# Approximate values from a learned model for possibly hypothetical materials

Task: estimate the ML-r2SCAN+rVV10 result for cubic Cs2TiF6 (Fm-3m).
Answer: bulk modulus 22 GPa

Task: estimate the ML-r2SCAN+rVV10 result for tetragonal Bi7Sb24PSe48 (I4mm).
Answer: bulk modulus 30 GPa

Task: estimate the ML-r2SCAN result for Hf3MoRu4 (Pmmm).
Answer: bulk modulus 223 GPa

Q: What does ML-r2SCAN give for K2BeZnSnTe6 (P1)?
A: The bulk modulus is 16 GPa.